Estimates for ideal, clean interfaces

Q: What does ML-r2SCAN+rVV10 give for CaMg2As2(0001) on top of CsAgO(110)?
A: The ideal work of separation is 0.8 J/m².

Task: estimate the ML-r2SCAN+rVV10 result for Tb(0001) on top of hexagonal BN(0001) (remark: this method failed a lab check: work of separation).
Answer: ideal work of separation 0.7 J/m²

Task: estimate the ML-r2SCAN+rVV10 result for Cmcm CrB(111) on P-4m2 AlInAs2(100) [zincblende (110)] (remark: this method failed a lab check: work of separation).
Answer: ideal work of separation 1.8 J/m²

Task: estimate the ML-r2SCAN+rVV10 result for TiTe2(0001) on top of RhSi(110).
Answer: ideal work of separation 0.7 J/m²

Task: estimate the ML-r2SCAN+rVV10 result for Y3Ge5(001) on top of NbIr3(100).
Answer: ideal work of separation 5.2 J/m²

Q: What does ML-r2SCAN+rVV10 give for Nb2GaC(0001) on top of LaCuO3(11-20)?
A: The ideal work of separation is 6.4 J/m².

Task: estimate the ML-r2SCAN+rVV10 result for AlAs(111)A on top of GaAs(111)B.
Answer: ideal work of separation 2.4 J/m²

Task: estimate the ML-r2SCAN+rVV10 result for hexagonal Co(0001) on top of cubic C(110) (remark: this method failed a lab check: work of separation).
Answer: ideal work of separation 4.4 J/m²

Task: estimate the ML-r2SCAN+rVV10 result for Nb3Te(100) on top of Ru5Si3(010).
Answer: ideal work of separation 4.6 J/m²

Q: What does ML-r2SCAN+rVV10 give for P4/nmm LiOH(001) on P42/nmc ZrO2(100)?
A: The ideal work of separation is 0.9 J/m².

Q: What does ML-r2SCAN+rVV10 give for YF3(101) on top of Sr2NI(0001)?
A: The ideal work of separation is 0.5 J/m².

Task: estimate the ML-r2SCAN+rVV10 result for Mo3Ge(100) on top of BaZrO3(100) (remark: this method failed a lab check: work of separation).
Answer: ideal work of separation 1.7 J/m²